Machine-learning estimates, not calculations

| Formula | Theory | Work of separation per unit area [J m-2] |
|---|---|---|
| orthorhombic Cs2P3(001) with a rhombohedral KTbS2(0001) overlayer | estimated r2SCAN+rVV10 | 0.55 |